formula, theory, remark, elastic modulus (E) [GPa]
non-crystalline Al0.35Hf0.24Zr0.22Nb0.19Ox, ML-r2SCAN+rVV10, a learned potential made the glass, 133
"non-crystalline Zn-La-O-N (cation ratio Zn:La = 53:47, N/(N+O) = 0.5)", ML-r2SCAN+rVV10, a learned potential made the glass, 77
"non-crystalline Si-B-O-N (cation ratio Si:B = 79:21, N/(N+O) = 0.83)", ML-r2SCAN+rVV10, a learned potential made the glass, 218
"non-crystalline Sn–Si–Te (9 at.% Sn, 11 at.% Si and 80 at.% Te)", ML-r2SCAN+rVV10, a learned potential made the glass, 19.4
non-crystalline Hf0.4Ti0.37Ta0.23Ox, ML-r2SCAN+rVV10, a learned potential made the glass, 123
"non-crystalline Si-Nb-O-N (cation ratio Si:Nb = 82:18, N/(N+O) = 0.32)", ML-r2SCAN+rVV10, a learned potential made the glass, 112
"non-crystalline Si-B-Ti-O-N (cation ratio Si:B:Ti = 63:19:18, N/(N+O) = 0.1)", ML-r2SCAN+rVV10, a learned potential made the glass, 68
non-crystalline InBiOx (In:Bi = 63:37), ML-r2SCAN+rVV10, a learned potential made the glass, 70
non-crystalline Ga0.56Si0.44Ox, ML-r2SCAN+rVV10, a learned potential made the glass, 75
non-crystalline TeAlOx (Te:Al = 81:19), ML-r2SCAN+rVV10, a learned potential made the glass, 49.0
amorphous Ta55Mg45 oxide, ML-r2SCAN+rVV10, a learned potential made the glass, 109
non-crystalline Si0.62Li0.23Y0.15Ox, ML-r2SCAN+rVV10, a learned potential made the glass, 74